{"compound": "Cr15Ta16MoO88", "space_group": "No. 160", "system": "interstitial H", "method": "an ML model of the study of a defect (r²SCAN, against HSE06's band edges)", "remark": "further charges may be stable", "defect's formation energy in mid-gap, under the growth that favours it [eV]": -0.63}
{"compound": "MgZn2Te3", "space_group": "Cc", "system": "interstitial Cu", "method": "an ML model of the study of a defect (r²SCAN+rVV10, against HSE06's band edges)", "remark": "further charges may be stable", "defect's formation energy in mid-gap, under the growth that favours it [eV]": 1.42}
{"compound": "MgWMo2Se6", "space_group": "No. 15", "system": "W vacancy, in the growth that favours it most", "method": "ML-r²SCAN with HSE06 band edges", "remark": "further charges may be stable", "formation energy with Fermi level in mid gap [eV]": 1.97}
{"compound": "ordered Mg0.25Zn0.75O", "space_group": "No. 8", "system": "F dopant on an O site, in the growth that favours it most", "method": "ML-r²SCAN with HSE06 band edges", "remark": "further charges may be stable", "formation energy with Fermi level in mid gap [eV]": -0.36}
{"compound": "hafnium oxide (HfO2)", "space_group": "No. 136", "system": "interstitial P", "method": "an ML model of the study of a defect (r²SCAN, against HSE06's band edges)", "remark": "further charges may be stable", "defect's formation energy in mid-gap, under the growth that favours it [eV]": 3.38}
{"compound": "Ge(RuO3)2", "space_group": "No. 1", "system": "Ge on the Ru site, in the growth that favours it most", "method": "ML-r²SCAN with HSE06 band edges", "remark": "further charges may be stable", "formation energy with Fermi level in mid gap [eV]": 0.55}
{"compound": "Th2N2Se", "space_group": "No. 164", "system": "C dopant on a N site, in the growth that favours it most", "method": "ML-r²SCAN+rVV10 with HSE06 band edges", "remark": "further charges may be stable", "formation energy with Fermi level in mid gap [eV]": 1.14}
{"compound": "ZnBe3Te4", "space_group": "No. 31", "system": "N dopant on a Te site", "method": "an ML model of the study of a defect (r²SCAN, against HSE06's band edges, with one trapped carrier's self-interaction removed)", "remark": "further charges may be stable", "defect's formation energy in mid-gap, under the growth that favours it [eV]": 1.74}
{"compound": "NaNdSe2", "space_group": "R-3m", "system": "P on Se's site", "method": "an ML model of the study of a defect (r²SCAN+rVV10, against HSE06's band edges, with one trapped carrier's self-interaction removed)", "remark": "further charges may be stable", "defect's formation energy in mid-gap, under the growth that favours it [eV]": 1.05}
{"compound": "melilite-type Ba2ZnGe2O7", "system": "Cu dopant on a Zn site, in the growth that favours it most", "method": "ML-r²SCAN with HSE06 band edges", "remark": "further charges may be stable", "formation energy with Fermi level in mid gap [eV]": 0.45}
{"compound": "digallium pentatelluride (Ga2Te5)", "space_group": "No. 36", "system": "Br dopant on a Te site, in the growth that favours it most", "method": "ML-r²SCAN+rVV10 with HSE06 band edges", "remark": "further charges may be stable", "formation energy with Fermi level in mid gap [eV]": 0.73}
{"compound": "cadmium diphosphide (CdP2)", "space_group": "No. 96", "system": "interstitial H, in the growth that favours it most", "method": "ML-r²SCAN with HSE06 band edges", "remark": "further charges may be stable", "formation energy with Fermi level in mid gap [eV]": 1.55}
{"compound": "Pb2ZrTiO6", "space_group": "I4mm", "system": "N on O's site", "method": "an ML model of the study of a defect (r²SCAN, against HSE06's band edges)", "remark": "further charges may be stable", "defect's formation energy in mid-gap, under the growth that favours it [eV]": 2.63}
{"compound": "Ga3LuO6", "space_group": "P-1", "system": "Lu vacancy, in the growth that favours it most", "method": "ML-r²SCAN with HSE06 band edges", "remark": "further charges may be stable", "formation energy with Fermi level in mid gap [eV]": 4.79}
{"compound": "scandium niobate (ScNbO4)", "space_group": "No. 30", "system": "F dopant on an O site, in the growth that favours it most", "method": "ML-r²SCAN with HSE06 band edges", "remark": "further charges may be stable", "formation energy with Fermi level in mid gap [eV]": -0.96}
{"compound": "Ca4SrSi2N6", "space_group": "No. 70", "system": "Si vacancy, in the growth that favours it most", "method": "ML-r²SCAN with HSE06 band edges", "remark": "further charges may be stable", "formation energy with Fermi level in mid gap [eV]": 3.63}
{"compound": "BiRuSe", "space_group": "No. 14", "system": "Bi vacancy, in the growth that favours it most", "method": "ML-r²SCAN with HSE06 band edges", "remark": "further charges may be stable", "formation energy with Fermi level in mid gap [eV]": 2.71}
{"compound": "LiAsSeS", "space_group": "No. 6", "system": "S vacancy, in the growth that favours it most", "method": "ML-r²SCAN with HSE06 band edges", "remark": "further charges may be stable", "formation energy with Fermi level in mid gap [eV]": 1.01}
{"compound": "Sr13Bi6O4", "space_group": "No. 99", "system": "Sr on the Bi site, in the growth that favours it most", "method": "ML-r²SCAN with HSE06 band edges", "remark": "further charges may be stable", "formation energy with Fermi level in mid gap [eV]": 2.07}
{"compound": "MgCd2O2S", "space_group": "Cmc21", "system": "Mg vacancy, in the growth that favours it most", "method": "ML-r²SCAN+rVV10 with HSE06 band edges", "remark": "further charges may be stable", "formation energy with Fermi level in mid gap [eV]": 3.64}
{"compound": "NaIn3As2S2", "space_group": "No. 115", "system": "interstitial Zn", "method": "an ML model of the study of a defect (r²SCAN, against HSE06's band edges)", "remark": "further charges may be stable", "defect's formation energy in mid-gap, under the growth that favours it [eV]": 0.67}
{"compound": "La3Mo4O16F", "space_group": "No. 2", "system": "Cl dopant on an O site, in the growth that favours it most", "method": "ML-r²SCAN with HSE06 band edges", "remark": "further charges may be stable", "formation energy with Fermi level in mid gap [eV]": 0.70}
{"compound": "As2Te2Se", "space_group": "No. 166", "system": "P dopant on an As site", "method": "an ML model of the study of a defect (r²SCAN+rVV10, against HSE06's band edges)", "remark": "further charges may be stable", "defect's formation energy in mid-gap, under the growth that favours it [eV]": 0.25}
{"compound": "AgBTe2", "space_group": "No. 122", "system": "interstitial H", "method": "an ML model of the study of a defect (r²SCAN, against HSE06's band edges)", "remark": "further charges may be stable", "defect's formation energy in mid-gap, under the growth that favours it [eV]": 0.99}
{"compound": "MoSeBr", "space_group": "No. 216", "system": "interstitial H", "method": "an ML model of the study of a defect (r²SCAN+rVV10, against HSE06's band edges)", "remark": "further charges may be stable", "defect's formation energy in mid-gap, under the growth that favours it [eV]": 2.00}
{"compound": "La2Cu2O2TeS", "space_group": "No. 99", "system": "N dopant on a Te site, in the growth that favours it most", "method": "ML-r²SCAN with HSE06 band edges", "remark": "further charges may be stable", "formation energy with Fermi level in mid gap [eV]": 2.99}
{"compound": "MoSe3O12", "space_group": "No. 2", "system": "O interstitial, in the growth that favours it most", "method": "ML-r²SCAN with HSE06 band edges", "remark": "further charges may be stable", "formation energy with Fermi level in mid gap [eV]": 2.03}
{"compound": "ordered AlAs0.25P0.75", "space_group": "No. 215", "system": "As on the Al site, in the growth that favours it most", "method": "ML-r²SCAN with HSE06 band edges", "remark": "further charges may be stable", "formation energy with Fermi level in mid gap [eV]": 1.61}
{"compound": "Ba2Sc2(B2O5)(BO3)2", "space_group": "No. 15", "system": "Si dopant on a B site, in the growth that favours it most", "method": "ML-r²SCAN with HSE06 band edges", "remark": "further charges may be stable", "formation energy with Fermi level in mid gap [eV]": 0.57}
{"compound": "Sr3(BO3)P", "space_group": "No. 194", "system": "K dopant on a Sr site, in the growth that favours it most", "method": "ML-r²SCAN with HSE06 band edges", "remark": "further charges may be stable", "formation energy with Fermi level in mid gap [eV]": 0.14}
{"compound": "ordered Mg0.75Zn0.25O", "space_group": "No. 123", "system": "interstitial H, in the growth that favours it most", "method": "ML-r²SCAN with HSE06 band edges", "remark": "further charges may be stable", "formation energy with Fermi level in mid gap [eV]": 2.09}
{"compound": "SrYAsTe", "space_group": "C2/m", "system": "As on Te's site, in the growth that favours it most", "method": "ML-r²SCAN+rVV10 with HSE06 band edges", "remark": "further charges may be stable", "formation energy with Fermi level in mid gap [eV]": 0.13}